1. Au2S3 in No. 5: ML-hybrid DFT (HSE06) predicted electronic band gap 1.5 eV
2. KMg2TcN4 in No. 31: ML-hybrid DFT (HSE06) predicted electronic band gap 3.1 eV